# Neural-network predictions

ML-r²SCAN+rVV10 run on tetragonal LaOF(001)/loellingite FeAs2(101) interface (remark: this method failed a lab check) finished: work of separation = 0.9 J/m²
ML-r²SCAN+rVV10 run on β-Co(110)/orthorhombic Si2N2O(110) interface, lattice match 2 (remark: this method failed a lab check) finished: work of separation = 2.2 J/m²
ML-r²SCAN+rVV10 run on P63/mmc Hf(10-10) on I4/mmm VNi3(112) (remark: this method failed a lab check) finished: work of separation = 4.7 J/m²
ML-r²SCAN+rVV10 run on cubic RhSi(100)/cubic MgAg(100) interface (remark: this method failed a lab check) finished: work of separation = 2.2 J/m²